Estimates from a network trained on simulations for known or invented materials:

ML-r2SCAN predicts that the (102) facet of Zn5Sn3O [I4/mcm] has a γ_surf of 0.5 J/m². ML-r2SCAN+rVV10 predicts that the (100) surface of Ni5RhSe8 [F-43m] has a γ_surf of 0.7 J/m².